Read every value below as a machine-learned estimate of what the stated method would give, not as a calculation or measurement. Some random noise has been added.

According to surrogate HSE06, the neutral complex binding energy for a single Br atom replacing Ge in the first coordination shell of La on the Si sublattice in SiGe, ordered as zinc blende (the real alloy is random) equals 3.7 eV.
At the surrogate r2SCAN level, the segregation energy (dopant energy at the best interface site minus that inside the semiconductor) for Sb on the Si sublattice at the buried interface of Tl (hcp)-covered Si(001) (remark: an idealized interface) is -1.42 eV.
Using surrogate r2SCAN, we find that the segregation energy per atom (most stable interface position minus a position inside the semiconductor) for the Sc interstitial at the junction of TiB2 (AlB2 type) and Si(111) (remark: an idealized interface) is -1.82 eV.
In the surrogate HSE06 description of a single La atom replacing Si and one O atom in an interstitial position on neighbouring sites in Si, the complex binding energy (sum of the two neutral formation energies minus that of the neutral pair) is 1.2 eV.
Density functional theory with surrogate HSE06 puts the sequential binding energy (energy with which the preformed neutral cluster holds one further neutral interstitial) for an extra N atom between lattice sites bound to a monovacancy with two Be substituted in its first shell in germanium at 4.11 eV.
The surrogate HSE06 pair binding strength (energy by which the neutral pair lies below its separate neutral constituents) for a complex of Ba on the Sn sublattice and the Zn_i defect at nearest-neighbour separation in rutile SnO2 is 4.12 eV.
For a single S interstitial at an interface site in the TaC/Ge(110) stack (remark: an idealized interface), we find the surrogate r2SCAN interface segregation energy (lowest-energy interface site minus semiconductor bulk site) to be about -2.3 eV.
